# Predictions of a model fitted to DFT for materials that may not exist (not calculations)

1. Zr4Sb2AsP [P-3m1], (0001) surface: ML-RPBE RPBE-calculated chlorine adsorption energy ΔE_Cl* -2.34 eV
2. Hf2Ga3Re3Ir6Pd4 [P4mm], (110) surface: ML-RPBE RPBE-calculated carbon adsorption energy ΔE_C* 1.63 eV
3. orthorhombic Mn2ScCP(031) slab [Cmcm]: ML-r²SCAN DFT-r2SCAN adsorption energy of atomic hydrogen -0.81 eV
4. monoclinic V3AuO9(110) slab [C2/c]: ML-r²SCAN DFT-r2SCAN NH3 adsorption energy -1.46 eV
5. trigonal GeBi4S7(10-13) slab [P-3m1]: ML-r²SCAN DFT-r2SCAN NH3 adsorption energy -0.70 eV
6. monoclinic InPdMo4N2(11-2) slab [P2/m]: an ML model of the study of adsorption in HSE06 (starting from r2SCAN's structures) E_ads(H) from HSE06 -0.77 eV
7. tetragonal GaZnNi2(101) slab [P4/mmm]: ML-RPBE RPBE-calculated hydrogen adsorption energy ΔE_H* -0.37 eV
8. NdPdGa [Pnma], (001) surface: ML-RPBE RPBE-calculated nitrogen adsorption energy ΔE_N* -0.81 eV
9. ZrTe4 [I41/amd], (103) surface: an ML model of the study of adsorption in HSE06 (starting from r2SCAN's structures) E_ads(H) from HSE06 0.38 eV
10. orthorhombic RuMn3Ta4(001) slab [Pmmm]: ML-RPBE RPBE-calculated hydrogen adsorption energy ΔE_H* -0.79 eV
11. orthorhombic RuMgB(410) slab [Pnma]: ML-RPBE ΔE_CH3* (RPBE) 0.40 eV
12. Er2Co9Sb3 [C2/c], (001) surface: ML-RPBE ΔE_OH* (RPBE) -1.07 eV
13. trigonal Cu3Pr4Sb8(10-10) slab [P-3]: an ML model of the study of adsorption in HSE06+D4 (starting from r2SCAN's structures) energy of adsorption of nitrogen from D4-corrected HSE06 0.54 eV
14. Ca2Co2Ni15 [R-3m], (10-14) surface: an ML model of the study of adsorption in HSE06 (starting from r2SCAN's structures) E_ads(H) from HSE06 -0.81 eV
15. CaPtSb [P-6m2], (10-11) surface: ML-RPBE RPBE-calculated sulfur adsorption energy ΔE_S* -1.24 eV
16. monoclinic In31CuP31At(101) slab [Cm]: an ML model of the study of adsorption in HSE06 (starting from r2SCAN's structures) E_ads(O) from HSE06 0.63 eV